Surrogate-model predictions

Formula	Method	Remark	Result
WP2(021) (Cmc2_1) covered by CoB(001) (Pnma)	estimated r2SCAN+rVV10	-	separation work 2.82 J m-2
PtAl(110) (P2_13) covered by PtSn(10-10) (P6_3/mmc)	estimated r2SCAN+rVV10	-	separation work 2.65 J m-2
Ti2GaN(0001) (P6_3/mmc) covered by CoSi(100) (P2_13)	estimated r2SCAN+rVV10	-	separation work 4.72 J m-2
Cu(100) (Fm-3m) covered by Co2FeAl(110) (Fm-3m)	estimated r2SCAN+rVV10	-	separation work 3.48 J m-2
CuCrO2(11-20) (R-3m) covered by IrO2(101) (P4_2/mnm)	estimated r2SCAN+rVV10	this method failed a lab check: work of separation	separation work 1.47 J m-2
BaMoO4(001) (I4_1/a) covered by Sn(100) (I4_1/amd)	estimated r2SCAN+rVV10	this method failed a lab check: work of separation	separation work 0.36 J m-2
Pca21 PtGeSe(010) on Pbam PbZrO3(001)	estimated r2SCAN+rVV10	-	separation work 0.73 J m-2
TiS3(001) (P2_1/m) covered by TaO2(100) (P4_2/mnm)	estimated r2SCAN+rVV10	this method failed a lab check: work of separation	separation work 0.26 J m-2
Pd4Se(001) (P-42_1c) covered by VRh3(100) (Pm-3m)	estimated r2SCAN+rVV10	-	separation work 4.83 J m-2
Zr5Ge3(0001) (P6_3/mcm) covered by Rh(110) (Fm-3m)	estimated r2SCAN+rVV10	-	separation work 5.54 J m-2
ScF3(110) (Pm-3m) covered by Zr(10-11) (P6_3/mmc)	estimated r2SCAN+rVV10	this method failed a lab check: work of separation	separation work 1.43 J m-2
Ca(111) on B-terminated aluminium diboride-structured AlB2(0001)	estimated r2SCAN+rVV10	this method has passed no lab check, and failed one on pairs that react	ideal work of separation (W_sep) 3.09 J m-2
Ba2OTe(001) (P4/nmm) covered by InF3(10-14) (R-3c)	estimated r2SCAN+rVV10	-	separation work 1.13 J m-2
PtGeSe(010) (Pca2_1) covered by RbN3(001) (I4/mcm)	estimated r2SCAN+rVV10	-	separation work 0.59 J m-2
I41/amd Sn(101) on Cmcm BaZnOS(110)	estimated r2SCAN+rVV10	this method failed a lab check: work of separation	separation work 1.02 J m-2
BaZnOS(010) (Cmcm) covered by Nb3Au(100) (Pm-3n)	estimated r2SCAN+rVV10	this method failed a lab check: work of separation	separation work 1.22 J m-2
TiH2(101) (I4/mmm) covered by Hf2Ge(101) (I4/mcm)	estimated r2SCAN+rVV10	-	separation work 2.27 J m-2
Co(0001) on CrB-structured TaB(101)	estimated r2SCAN+rVV10	this method has passed no lab check, and failed one on pairs that react	ideal work of separation (W_sep) 4 J m-2
BaTiO3(210) (P4mm) covered by V3B2(110) (P4/mbm)	estimated r2SCAN+rVV10	this method failed a lab check: work of separation	separation work 2.73 J m-2
Ag(111) on C-terminated ζ-Fe2N-structured W2C(110)	estimated r2SCAN+rVV10	this method has passed no lab check, and failed one on pairs that react	ideal work of separation (W_sep) 2.14 J m-2
LiC(101) (Immm) covered by ThSiO4(100) (I4_1/amd)	estimated r2SCAN+rVV10	-	separation work 0.59 J m-2
Fm-3m Yb(100) on Pnma CaH2(011)	estimated r2SCAN+rVV10	this method failed a lab check: work of separation	separation work 1.09 J m-2
Zr2InN(10-10) (P6_3/mmc) covered by Sm(0001) (P6_3/mmc)	estimated r2SCAN+rVV10	-	separation work 1.97 J m-2
CoSi2(111) (Fm-3m) covered by TiRe(111) (Pm-3m)	estimated r2SCAN+rVV10	-	separation work 5 J m-2